ML estimates for possibly hypothetical materials (not simulated directly).

Sr4BiInI2 (P2/m) / ML-r2SCAN+rVV10 / cohesive energy E_c 3.19 eV atom⁻¹
UBe2TlSe2IBr4 (#9) / ML-r2SCAN+rVV10 / cohesive energy E_c 3.71 eV atom⁻¹
AgSbTeS (#160) / ML-DFT-r2SCAN / cohesive energy E_c 2.77 eV atom⁻¹
ordered CaHf7.5Zr1.5Nb5Pd15 (#146) / ML-DFT-r2SCAN / cohesive energy E_c 5.69 eV atom⁻¹
Y6Hf5N9 (R-3m) / ML-DFT-r2SCAN / cohesive energy E_c 6.80 eV atom⁻¹
SnTaTe2 (#119) / ML-r2SCAN+rVV10 / cohesive energy E_c 4.33 eV atom⁻¹
LiSr5SnSe5 (Cm) / ML-DFT-r2SCAN / cohesive energy E_c 4.15 eV atom⁻¹
Ho2IrGa3 (Cm) / ML-DFT-r2SCAN / cohesive energy E_c 4.87 eV atom⁻¹
HfIBr2 (#5) / ML-r2SCAN+rVV10 / cohesive energy E_c 4.11 eV atom⁻¹
SrV2Zn3Mo2O15 (#14) / ML-DFT-r2SCAN / cohesive energy E_c 5.30 eV atom⁻¹
Ni4Ge (#166) / ML-DFT-r2SCAN / cohesive energy E_c 4.63 eV atom⁻¹
SrMn4S5 (#194) / ML-DFT-r2SCAN / cohesive energy E_c 4.23 eV atom⁻¹
NiPdPtAu (#99) / ML-DFT-r2SCAN / cohesive energy E_c 4.54 eV atom⁻¹
C22H22N4 (#2) / ML-r2SCAN+rVV10 / cohesive energy E_c 5.03 eV atom⁻¹
Ba2NiRhZn6 (Fm-3m) / ML-DFT-r2SCAN / cohesive energy E_c 2.61 eV atom⁻¹
NbW4Sb2Si8 (#139) / ML-DFT-r2SCAN / cohesive energy E_c 5.57 eV atom⁻¹